| Crystal | Space group | System | Method | Remark | Result |
|---|---|---|---|---|---|
| a-Te0.53Pb0.35Al0.12O1.59 | - | - | ML-r2SCAN+rVV10 | a learned potential made the glass | elastic modulus (E) 35.1 GPa |
| a-Hf0.54Si0.25Ta0.15La0.06O2.045 | - | - | ML-r2SCAN+rVV10 | a learned potential made the glass | mass per unit volume 7.13 g/cc |
| trigonal Sc2Ga2IrPt | P3m1 | (11-20) face | ML-DFT-PBEsol | - | work function Φ 4.19 eV |
| bilayer GaSiTe | - | - | ML-r2SCAN+rVV10 | this method failed a lab check | work of separation 0.255 J m-2 |
| hexagonal FeS4Se8 | P63/mmc | (0001) face | ML-RPBE | - | chlorine adsorption energy calculated with the RPBE functional 0.58 eV |
| Y2Au/InAlP2(001) Schottky contact | - | - | ML-DFT-r2SCAN | - | interface energy -1.40 J m-2 |
| tetragonal Ag2CdGeS4 | I-42m | point defect Sr_Ag | an ML model of the study of a defect (r2SCAN, against HSE06's band edges) | further charges may be stable | ΔEf of the defect at midgap under optimal growth conditions for its formation 1.13 eV |
| a-Co0.62Cr0.07B0.18N0.13 | - | - | ML-DFT-r2SCAN | a learned potential made the glass | formation energy per atom 0.06 eV atom⁻¹ |